# ML estimates for possibly hypothetical materials (not first-principles results)

Calculations on TbCo2In (Pmma) with ML-DFT-r2SCAN yield a ħω_p of 2.79 eV.

Calculations on rhombohedral RbLaS2 (10-14) grown on monoclinic gallium oxide (100) with ML-r²SCAN+rVV10 (remark: this method failed a lab check) yield a work of separation of 0.61 J m-2.

With ML-r²SCAN+rVV10, we obtain for Si4H9O3BiGe (P212121) an enthalpy of formation of -0.56 eV per atom.

Calculations on a neutral strontium vacancy defect in RhSr2O4 (I41/acd) (μ_Sr at the Sr-rich limit) with ML-DFT-r2SCAN yield an energy of formation of 7.25 eV.

Calculations on the interface of gallium nitride with AlGaSb (75% Al) on InP(001) with ML-HSE06+SOC (remark: this method failed a lab check) yield an electron barrier from the first layer into the second layer of 0.56 eV.

With ML-r²SCAN+rVV10, we obtain for amorphous Zn0.82Hf0.18Ox (remark: a learned potential made the glass) a density of 6.50 g/cm3.

Calculations on a cubic lithium selenide (110)/rhombohedral CuRhO2 (10-14) stack with ML-r²SCAN+rVV10 with HSE06 band edges yield a hole barrier from the film into the substrate of -0.30 eV.

Calculations on HfCs4O4(100) surface (P21/c) with ML-DFT-r2SCAN yield an ionization energy of 2.90 eV.

With ML-DFT-r2SCAN, we obtain for the Ag(Br) alloy at 900 K a Gibbs free energy of grain boundary segregation of -0.49 eV.

With ML-r²SCAN+rVV10, we obtain for GaAs5(100) surface (Pna21) (from the bulk band edges) an ionization energy of 5.03 eV.

With ML-DFT-r2SCAN, we obtain for the Ru(Ba) alloy at 500 K a Gibbs free energy of grain boundary segregation of -1.94 eV.

Calculations on C4H12N2O13Si6 (C2/c) with ML-r²SCAN+rVV10 yield a m_e* of 0.70 mₑ.